Surrogate-model predictions

Q: What does ML-predicted r²SCAN+rVV10 give for monoclinic MoO$_{2}$(010) covered by monoclinic Sr$_{2}$Ru$_{3}$O$_{10}$(100)?
A: The ideal work of separation is 0.57 J/m^2.

Task: estimate the ML-predicted r²SCAN+rVV10 result for antifluorite Li$_{2}$O(111) covered by 6H SiC(0001)B.
Answer: ideal work of separation 2.02 J/m^2

Q: What does ML-predicted r²SCAN+rVV10 give for Pnma HfSi(001) on F-43m ZnS(110) (remark: this method failed a lab check: work of separation)?
A: The ideal work of separation is 1.25 J/m^2.

Q: What does ML-predicted r²SCAN+rVV10 give for zinc-blende AlSb(110) covered by half-Heusler ZrCoBi(110)?
A: The ideal work of separation is 2.1 J/m^2.

Task: estimate the ML-predicted r²SCAN+rVV10 result for Hf(0001) on a CeO$_{2}$(111) substrate (remark: this method failed a lab check: a work of adhesion's change between two substrates).
Answer: ideal work of separation 3.42 J/m^2

Task: estimate the ML-predicted r²SCAN+rVV10 result for tetragonal WSi$_{2}$(001) covered by rhombohedral Y$_{2}$C(10$\bar{1}$4).
Answer: ideal work of separation 3.24 J/m^2

Task: estimate the ML-predicted r²SCAN+rVV10 result for triclinic Te$_{3}$SeO$_{8}$(001) covered by cubic CoSi(100) (remark: this method failed a lab check: work of separation).
Answer: ideal work of separation 0.78 J/m^2

Task: estimate the ML-predicted r²SCAN+rVV10 result for tetragonal Nb$_{5}$Ge$_{3}$(101) covered by orthorhombic BaAg$_{2}$(011).
Answer: ideal work of separation 1.69 J/m^2

Q: What does ML-predicted r²SCAN+rVV10 give for Pnma ThS2(100) on Cmcm InPO4(010)?
A: The ideal work of separation is 0.97 J/m^2.

Task: estimate the ML-predicted r²SCAN+rVV10 result for Fd-3m LuRh2(111) on P63/mmc Zr2InN(0001).
Answer: ideal work of separation 4.83 J/m^2

Task: estimate the ML-predicted r²SCAN+rVV10 result for C15 LuIr$_{2}$(110) covered by rhombohedral Ti$_{5}$Al$_{2}$C$_{3}$(0001).
Answer: ideal work of separation 5.01 J/m^2

Q: What does ML-predicted r²SCAN+rVV10 give for rhombohedral YOF(01$\bar{1}$2) covered by fcc Pt(100) (remark: this method failed a lab check: work of separation)?
A: The ideal work of separation is 1.07 J/m^2.